To the reader: each result here is what a machine-learned model estimates the named functional would give, not a calculation or measurement. Some random noise has been added.

According to estimated r²SCAN, the relaxed work of separation for the interface between Ir(111) and ZrO2(101) (tetragonal zirconia type) containing a sheet density of 6.6e14 oxygen atoms per cm² (remark: not checked against measurements) equals 0.7 J m-2.
For the Cl_i defect attached to a vacancy decorated with two C on adjacent substitutional sites in diamond cubic Si (Fd-3m) (remark: all defects neutral), estimated HSE06 gives the stepwise interstitial binding energy as about 4.7 eV.
Q: What is the estimated HSE06 incremental interstitial binding energy for interstitial vanadium bound to a vacancy whose nearest neighbours include three C in diamond cubic silicon (#227) (remark: all defects neutral)? A: 4.0 eV.
Within the estimated HSE06 approximation, the binding energy Eb (neutral pair from neutral constituents, positive means attraction) for H on Ge's site next to interstitial C in diamond-cubic Ge (Fd-3m) takes the value 3.2 eV.
Our estimated HSE06 estimate of the binding energy of the complex (positive means attraction) for neutral pair from neutral constituents for N on Si's site next to interstitial Ta in zinc-blende SiGe (F-43m, an ordered alloy) is about 2.6 eV.
Note that the estimated r²SCAN segregation energy (energy change on moving the dopant from inside the semiconductor to its most stable interface site) for the zinc-on-Si substitution in the interfacial region of TiB2 (AlB2 type)/Si(111) (remark: an idealized interface) is about -1.75 eV.
Turning to the Sn(100)/fluorite-structured CoSi2(110) interface with carbon at a coverage of 0.25 ML (remark: not checked against measurements), the estimated r²SCAN relaxed film-substrate work of separation amounts to 1.57 J m-2.
The pair binding energy (neutral defects, > 0 is attractive) obtained with estimated HSE06 for the vacancy–Mo complex (VSr–MoSr) in antiferrodistortive strontium titanium oxide is 3.4 eV.
The work of separation (relaxed, with the impurity staying on whichever surface gives the lower energy) that estimated r²SCAN assigns to an overlayer of Ag(111) on B-ended aluminium diboride-structured HfB2(0001) with hydrogen at 5.0 atoms per nm² at the buried interface (remark: not checked against measurements) is 1.5 J m-2.
For a system consisting of a vacancy–Nb defect pair (v_Se–Nb_i) in ZnSe, the estimated HSE06 binding energy (isolated defects minus complex) for neutral pair from neutral constituents is about 2.93 eV.
The table lists the estimated r²SCAN segregation energy (negative when the best interface site is more stable than a site inside the semiconductor) for the Cu_i defect in the interfacial region of Sc5Si3/Si(111) (remark: an idealized interface) as -1.51 eV.
Estimated HSE06 binding energy (positive if they attract) (between neutral defects) for a vacancy of P next to Si on P's site in zinc-blende GaP (F-43m): 1.9 eV.
Modelling Nb substituting for W complexed with As substituting for Se in 2H-tungsten(IV) selenide (P63/mmc) with estimated HSE06, one finds that the binding energy Eb (neutral defects, energy released on pairing) is -0.05 eV.
Estimated binding energy (positive if they attract) (between neutral defects) for Be on Al's site next to interstitial Ru in rhombohedral LaAlO3 (R-3c) (estimated HSE06): 4.0 eV.
Note that the estimated r²SCAN impurity-modified work of separation for Ir(001)/ZrO2-ended cubic perovskite-structured BaZrO3(001) with 5.7 atoms of nitrogen per square nanometre between film and substrate (remark: not checked against measurements) is 0.77 J m-2.
Property: segregation energy (best interface site versus semiconductor bulk, negative values favour pile-up); system: selenium occupying one Si site at the interface of Cr3Ge on SiGe(100) (remark: an idealized interface); estimated r²SCAN value: -2.1 eV.
We consider Ta(110) deposited over 2.9e14 nitrogen atoms per square centimetre on N-ended ε-Fe2N-structured Ta2N(-12-11) (remark: this method has passed no lab check, and failed one on pairs that react), for which the estimated r2SCAN+rVV10 work of separation (relaxed separated slabs minus the joined interface, per unit area, with the impurity on its preferred side) is 4.36 J m-2.
